A fitted model's guesses for known or invented materials.

Calculations on MgV2Co2Ge4 (P321) with ML-DFT-r2SCAN yield a color coordinate L* of 75.4.
With ML-DFT-r2SCAN, we obtain for LaSGe (Cmcm) a color coordinate L* of 66.0.
With ML-DFT-r2SCAN, we obtain for CaCuRhIn2 (P4/nmm) a color coordinate L* of 84.3.
Calculations on HfCaGa2 (Pmmn) with ML-DFT-r2SCAN yield a color coordinate L* of 76.8.
With ML-DFT-r2SCAN, we obtain for SrAlGe3 (P3) a color coordinate L* of 75.4.
Calculations on Sc6SiAs2Se3 (C2/m) with ML-DFT-r2SCAN yield a color coordinate L* of 65.9.
Calculations on Ca2Tb3Sc5Sb5O (P4mm) with ML-r2SCAN+rVV10 yield a color coordinate L* of 63.6.
Calculations on CuZnAuSn (F-43m) with ML-DFT-r2SCAN yield a color coordinate L* of 90.0.
With ML-DFT-r2SCAN, we obtain for Ca2Ru4CuIn3 (P-4m2) a color coordinate L* of 79.8.
Calculations on Ni2Cu2Ag7 (Imm2) with ML-DFT-r2SCAN yield a color coordinate L* of 84.4.
With ML-r2SCAN+rVV10, we obtain for La5Y3Ta2Se13 (P-3m1) a color coordinate L* of 54.1.
Calculations on NpNb2 (P6/mmm) with ML-DFT-r2SCAN yield a color coordinate L* of 83.2.